Within ML-DD-r2SCANH with spin-orbit coupling, Cd1 Sb2 (P2₁/c) is found to have a predicted bandgap of 0.62 eV.

Within ML-HSE06+SOC, In₀.₈₁₂₅Al₀.₁₂₅Ga₀.₀₆₂₅As/InₓAl₁₋ₓAs (x = 0.6875) (substrate: InAs(001)) (remark: this method failed a lab check) is found to have a VBM of In₀.₈₁₂₅Al₀.₁₂₅Ga₀.₀₆₂₅As relative to In₀.₆₈₇₅Al₀.₃₁₂₅As of 0.05 eV.

Within ML-r2SCAN meta-GGA, Cr1 Nb1 O12 Rb1 W2 (Pmn2₁) is found to have a high-frequency relative permittivity of 4.45.

HgₓCd₁₋ₓTe (x = 0.25)/Cd₀.₆₂₅Mg₀.₃₇₅Se₀.₀₆₂₅Te₀.₉₃₇₅ (substrate: CdTe(001)) was studied in ML-HSE06+SOC (remark: this method failed a lab check), where its CBM of Cd₀.₆₂₅Mg₀.₃₇₅Se₀.₀₆₂₅Te₀.₉₃₇₅ relative to Hg₀.₂₅Cd₀.₇₅Te equals 0.61 eV.